Estimates for ideal, clean interfaces

At the ML-estimated r2SCAN+rVV10 level, hexagonal potassium bismuthide (0001) with a fcc lead (111) overlayer (remark: this method failed a lab check: work of separation) shows a separation work of 0.55 J m-2.